A fitted model's guesses for possibly hypothetical materials

[ML-r²SCAN with HSE06's shift] a-TaAlOx (Ta:Al = 82:18) (remark: a learned potential made the glass; this method failed a lab check): estimated E_Tauc = 4.74 eV
[ML-r²SCAN+rVV10 with HSE06 band edges] K(110) on SiO2(101) (α-cristobalite structure): Schottky barrier height for electrons = 1.79 eV
[ML-r2SCAN meta-GGA] MgZnSi2Sb4 (I-4), at 300 K: κL (isotopically pure) = 13.6 W/m-K
[ML-r²SCAN+U+rVV10] La4Cu3P6O24 (P-1) (remark: without LO-TO splitting): top zone-centre optical mode = 1167 1/cm
[ML-r2SCAN meta-GGA] In3La5O(1 1 2) slab (I4/mcm): workfunction = 2.63 eV
[ML-r²SCAN+rVV10] a-TeGeOx (Te:Ge = 75:25) (remark: a learned potential made the glass): modulus of elasticity = 48.6 GPa
[ML-r2SCAN meta-GGA] Ca2Al3Ge (R-3m): B0 = 61 GPa
[ML-r²SCAN+U] VCs2F6 (Cmcm), T/K = 300: κL (isotopically pure) = 0.72 W/m-K
[an ML model of a dielectric-dependent hybrid + spin-orbit coupling] β-Ga2O3/β-Al1.5In0.5O3 interface, pseudomorphic on β-AlGaO3(−201) (remark: this method failed a lab check): hole barrier from the first layer into the second layer = -0.01 eV
[ML-r2SCAN meta-GGA] Cr/a-HfSiO4 interface (remark: a learned potential made the glass; this method failed a lab check): WF_eff = 4.20 eV
[ML-r2SCAN meta-GGA] MgSc3N (Pm-3m): B0 = 94 GPa
[an ML model of a dielectric-dependent hybrid + spin-orbit coupling] La0.5Bi0.5Sc0.25Lu0.75O3/AgNbO3 interface, pseudomorphic on SrTiO3(001) (remark: this method failed a lab check): hole barrier from the first layer into the second layer = 0.28 eV
[ML-r2SCAN meta-GGA] CuCo2La6 (Immm): estimated E_gap = 0.00 eV
[ML-r2SCAN meta-GGA] gold (Au), dilute Mo impurity: impurity solution energy relative to its pure element = 1.35 eV
[ML-r2SCAN meta-GGA] ω-hafnium, dilute Ba impurity: impurity solution energy relative to its pure element = 3.09 eV
[ML-r2SCAN meta-GGA] BaCu2Sb2 (P4/nmm) (remark: without LO-TO splitting): top zone-centre optical mode = 175 1/cm
[ML-r²SCAN+rVV10] SnIn2MgP4 (I-4): B0 = 67 GPa
[ML-r²SCAN+rVV10 with HSE06 band edges] Pt(110) contact to single-layer BiOCl (remark: this method failed a lab check): Schottky barrier height for electrons = 0.00 eV
[ML-r²SCAN and HSE06] CsTlMo2O8 (P-3m1): ε_inf = 2.89
[ML-HSE06 + spin-orbit coupling] AlAs0.6875P0.3125/Al0.3125Ga0.6875As on InP(001) (remark: this method failed a lab check): electron barrier from the first layer into the second layer = 0.06 eV
[an ML model of the study of a defect (r²SCAN+rVV10, against HSE06's band edges)] Ga2SbP (I-42d), rhenium interstitial (remark: further charges may be stable): defect formation energy (DFE) with EF at the center of the band gap, under defect-favoring growth conditions = 4.17 eV
[ML-r2SCAN meta-GGA] TmHO (Pnma): me* = 0.83 m₀
[ML-r2SCAN meta-GGA] interface between PtZn and CdSe(000-1): areal energy density of the interface = 0.93 J/m^2
[ML-HSE06 hybrid DFT] Ca3LuP3 (P6_3/mmc): estimated E_gap = 1.26 eV